SiO2/HfO2 (amorphous, oxide dipole layer with Ge/W = 75/25) by ML-r2SCAN (remark: a learned potential made the glass; this method failed a lab check; the HfO2 is largely crystalline) → Vth shift -0.161 V
amorphous SiO2/HfO2 with an oxide layer of 75% Al and 25% Nd by ML-r2SCAN (remark: a learned potential made the glass; this method failed a lab check; the HfO2 is largely crystalline) → Vth shift -0.125 V
SiO2/HfO2 (amorphous, oxide dipole layer with Y/Tl = 75/25) by ML-r2SCAN (remark: a learned potential made the glass; this method failed a lab check; the HfO2 is largely crystalline) → Vth shift -0.619 V
SiO2/HfO2 (amorphous, oxide dipole layer with Ba/In = 50/50) by ML-r2SCAN (remark: a learned potential made the glass; this method failed a lab check; the HfO2 is largely crystalline) → Vth shift -0.909 V
SiO2/HfO2 (amorphous, oxide dipole layer with Ti/P = 75/25) by ML-r2SCAN (remark: a learned potential made the glass; this method failed a lab check; the HfO2 is largely crystalline) → Vth shift -0.207 V
amorphous SiO2/HfO2 with an oxide layer of 50% Na and 50% Nb by ML-r2SCAN (remark: a learned potential made the glass; this method failed a lab check; the HfO2 is largely crystalline) → Vth shift -1.029 V
SiO2/HfO2 (amorphous, oxide dipole layer with Li/U = 50/50) by ML-r2SCAN (remark: a learned potential made the glass; this method failed a lab check; the HfO2 is largely crystalline) → Vth shift -0.594 V
SiO2/HfO2 (amorphous, oxide dipole layer with Mo/Sc = 75/25) by ML-r2SCAN (remark: a learned potential made the glass; this method failed a lab check; the HfO2 is largely crystalline) → Vth shift -0.197 V
SiO2/HfO2 (amorphous, oxide dipole layer with Th/Li = 75/25) by ML-r2SCAN (remark: a learned potential made the glass; this method failed a lab check; the HfO2 is largely crystalline) → Vth shift -0.586 V
SiO2/HfO2 (amorphous, oxide dipole layer with Gd/In = 50/50) by ML-r2SCAN (remark: a learned potential made the glass; this method failed a lab check; the HfO2 is largely crystalline) → Vth shift -0.289 V
SiO2/HfO2 (amorphous, oxide dipole layer with In/P = 75/25) by ML-r2SCAN (remark: a learned potential made the glass; this method failed a lab check; the HfO2 is largely crystalline) → Vth shift -0.190 V
SiO2/HfO2 (amorphous, oxide dipole layer with Y/Ga = 75/25) by ML-r2SCAN (remark: a learned potential made the glass; this method failed a lab check; the HfO2 is largely crystalline) → Vth shift -0.295 V
amorphous SiO2/HfO2 with an oxide layer of 75% Ce and 25% Gd by ML-r2SCAN (remark: a learned potential made the glass; this method failed a lab check; the HfO2 is largely crystalline) → Vth shift -0.478 V
SiO2/HfO2 (amorphous, oxide dipole layer with Y/Po = 75/25) by ML-r2SCAN (remark: a learned potential made the glass; this method failed a lab check; the HfO2 is largely crystalline) → Vth shift -0.684 V
SiO2/HfO2 (amorphous, oxide dipole layer with Ce/Y = 75/25) by ML-r2SCAN (remark: a learned potential made the glass; this method failed a lab check; the HfO2 is largely crystalline) → Vth shift -0.459 V
SiO2/HfO2 (amorphous, oxide dipole layer with Ce/Sc = 75/25) by ML-r2SCAN (remark: a learned potential made the glass; this method failed a lab check; the HfO2 is largely crystalline) → Vth shift -0.438 V
SiO2/HfO2 (amorphous, oxide dipole layer with V/Mo = 75/25) by ML-r2SCAN (remark: a learned potential made the glass; this method failed a lab check; the HfO2 is largely crystalline) → Vth shift -0.239 V
amorphous SiO2/HfO2 with an oxide layer of 75% In and 25% Th by ML-r2SCAN (remark: a learned potential made the glass; this method failed a lab check; the HfO2 is largely crystalline) → Vth shift -0.157 V
SiO2/HfO2 (amorphous, oxide dipole layer with Yb/Mg = 75/25) by ML-r2SCAN (remark: a learned potential made the glass; this method failed a lab check; the HfO2 is largely crystalline) → Vth shift -0.289 V
SiO2/HfO2 (amorphous, oxide dipole layer with Bi/Al = 75/25) by ML-r2SCAN (remark: a learned potential made the glass; this method failed a lab check; the HfO2 is largely crystalline) → Vth shift -0.580 V
SiO2/HfO2 (amorphous, oxide dipole layer with Rb/Y = 75/25) by ML-r2SCAN (remark: a learned potential made the glass; this method failed a lab check; the HfO2 is largely crystalline) → Vth shift -1.736 V
SiO2/HfO2 (amorphous, oxide dipole layer with Sn/Zr = 75/25) by ML-r2SCAN (remark: a learned potential made the glass; this method failed a lab check; the HfO2 is largely crystalline) → Vth shift -0.057 V
SiO2/HfO2 (amorphous, oxide dipole layer with Sc/V = 50/50) by ML-r2SCAN (remark: a learned potential made the glass; this method failed a lab check; the HfO2 is largely crystalline) → Vth shift -0.157 V
SiO2/HfO2 (amorphous, oxide dipole layer with Zr/Mg = 75/25) by ML-r2SCAN (remark: a learned potential made the glass; this method failed a lab check; the HfO2 is largely crystalline) → Vth shift -0.137 V